# Surrogate-model predictions for materials that may not exist (not first-principles results)

CeMg3Pt2Rh (Pm-3n)
functional: ML-r2SCAN meta-GGA
shear modulus: 36.4 GPa

amorphous In62W23Sn15 oxide
functional: ML-r2SCAN+rVV10
remark: a learned potential made the glass
formation energy: -1.92 eV/atom

HfMoTe3I (Pmmn)
functional: ML-r2SCAN+rVV10
estimated band gap: 0.34 eV

hexagonal InGaO3 (11-20) on top of orthorhombic Ba3P4 (010)
functional: ML-r2SCAN+rVV10 with HSE06 band edges
valence offset (film less substrate): -2.97 eV

Co/amorphous HfO2
functional: ML-r2SCAN meta-GGA
remark: a learned potential made the glass
unrelaxed work of separation: 2.06 J/m²

ZrNb2Al4 (I4/mmm), (112)-oriented surface
functional: ML-GGA-PBEsol
work function: 4.13 eV

Nd2CuInS5 (Pnma), Nd_S center
functional: ML-DD-RSH-CAM
remark: further charges may be stable; 4f levels left out
transition level above valence band (0/-1): 1.84 eV

Ir (111) on a Ta2B (101) substrate
functional: ML-r2SCAN+rVV10
remark: this method failed a lab check
work of separation: 5.55 J/m²

Mg0.57Al0.25Ta0.18Ox glass
functional: ML-r2SCAN meta-GGA
remark: a learned potential made the glass
formation energy: -2.95 eV/atom

film of cubic Au (111) on orthorhombic Al2TiO5 (010)
functional: ML-r2SCAN+rVV10
remark: this method failed a lab check
work of separation: 0.52 J/m²

Ba2Pt3ZnCu4 (P-4m2)
functional: ML-r2SCAN meta-GGA
bulk modulus: 86 GPa

film of tetragonal ZrO2 (001) on hexagonal MgTe (10-10)
functional: ML-r2SCAN+rVV10
remark: this method failed a lab check
work of separation: 0.73 J/m²